cubic Au$_7$As(331) surface (#225)
functional: ML-DFT (r2SCAN)
work function Φ: 4.97 eV